Estimated by a model fitted to DFT

We ran ML-estimated r²SCAN+rVV10 on an In(110)/BaTe(100) junction (remark: this method failed a lab check: work of separation) and found that its work of separation is 0.5 J/m².